Every entry in this file is a machine-learned estimate of what the listed functional would return, not a calculated or measured result. Some random noise has been added.

The table lists the surrogate r2SCAN+rVV10 relaxed adhesion energy (work per area to split the interface, minimized over which surface keeps the impurity) for the Rh(001)/rhombohedral perovskite-type LaAlO3(10-10) interface with Cl at 8.6 atoms per nm² (remark: this method failed a lab check: a work of adhesion's change between two substrates) as 0.47 J/m².
Density functional theory with surrogate r2SCAN+rVV10 puts the work of separation (relaxed separated slabs minus the joined interface, per unit area, with the impurity on its preferred side) for the interface between CuAu(101) and ZrO2(001) (tetragonal zirconia structure) containing 1.2e15 atoms/cm² of F (remark: this method failed a lab check: a work of adhesion's change between two substrates) at 1.5 J/m2.
Turning to Rh(001) on TiO2(110) (rutile structure) with 3.9 atoms of F per square nanometre between them (remark: not checked against measurements), the surrogate r2SCAN work of separation after relaxation amounts to 1.32 J/m2.
The surrogate r2SCAN data give the film-substrate work of separation (including relaxation, with the impurity remaining on the surface where it is more stable) for Ca(001) deposited over a sheet density of 1.2e15 F atoms per cm² on WC-ended ζ-Fe2N-type W2C(110) (remark: not checked against measurements) as 2.3 J/m2.
Here the work of separation after relaxation for a film of V(110) on LaAlO3(11-20) (rhombohedral perovskite structure) with 3.7 atoms of C per square nanometre at the interface (remark: not checked against measurements) is given by surrogate r2SCAN as 1.9 J/m².
With exchange and correlation described by surrogate r2SCAN+rVV10, the interfacial work of separation (both surfaces relaxed, impurity retained by the one that binds it more strongly) for B-ended aluminium diboride-type ScB2(0001) covered first with an amount of N equivalent to 1/3 ML and then with CoAl(110) (remark: this method has passed no lab check, and failed one on pairs that react) is 2.0 J/m².
Surrogate r2SCAN relaxed work of separation for Cu(111) on Ti-ended Mn5Si3-type Ti5Si3(10-11) with 2.5e14 atoms/cm² of Mn between them (remark: not checked against measurements): about 2.8 J/m².
The relaxed work of adhesion that surrogate r2SCAN assigns to the interface between Ir(111) and rock salt-type KCl(001) containing O at 12.3 atoms per nm² (remark: not checked against measurements) is 0.0 J/m².
Surrogate r2SCAN+rVV10 predicts the work of separation for β-YF3-type YF3(010) coated with Mo(110), with O at a dose of 6.0e14 cm^-2 at the boundary (remark: this method failed a lab check: a work of adhesion's change between two substrates) to be 0.9 J/m².
According to surrogate r2SCAN+rVV10, the interfacial work of separation (both surfaces relaxed, impurity retained by the one that binds it more strongly) for an overlayer of CuAu(101) on TaSi2(11-21) (C40 structure) with P at a coverage of 0.61 ML at the buried interface (remark: this method has passed no lab check, and failed one on pairs that react) equals about 1.18 J/m2.
Next is the CuPd(110)/spinel-type ZnGa2O4(001) boundary decorated with Cl at 0.83 monolayer coverage (remark: not checked against measurements), where surrogate r2SCAN puts the interfacial work of separation (both surfaces relaxed, impurity retained by the one that binds it more strongly) at 0.29 J/m2.
Note that the surrogate r2SCAN work of separation (relaxed separated slabs minus the joined interface, per unit area, with the impurity on its preferred side) for Sn(100) deposited over Mn at 0.67 monolayer coverage on V-ended V2AlC(0001) (211 MAX structure) (remark: not checked against measurements) is about 3.05 J/m2.
Note that the surrogate r2SCAN relaxed work of adhesion for the Sn(100)-on-W-ended tungsten carbide-type WC(0001) interface carrying S at a dose of 4.6e14 cm^-2 (remark: not checked against measurements) is 0.8 J/m2.
The relaxed interfacial work of separation for ZrO2(110) (polar orthorhombic hafnia structure) covered first with H at 0.58 monolayer coverage and then with Ga(010) (remark: this method failed a lab check: a work of adhesion's change between two substrates), according to surrogate r2SCAN+rVV10, is 0.90 J/m2.
For the Au(001)/MgO(001) (rock salt structure) stack with 8.8 Cl atoms per square nanometre between the layers (remark: this method failed a lab check: a work of adhesion's change between two substrates), the surrogate r2SCAN+rVV10 relaxed work of separation is about 1.0 J/m².
Within the surrogate r2SCAN+rVV10 approximation, the impurity-modified work of separation for Al(001) on β-gallia-type Ga2O3(010) with H impurities at 2.9e14 cm⁻² between them (remark: this method failed a lab check: a work of adhesion's change between two substrates) takes the value about 1.8 J/m2.
For Nb(110) on rock salt-type TiN(001) with B at 0.75 monolayer coverage between them (remark: not checked against measurements), we find the surrogate r2SCAN film-substrate work of separation (including relaxation, with the impurity remaining on the surface where it is more stable) to be 2.1 J/m2.
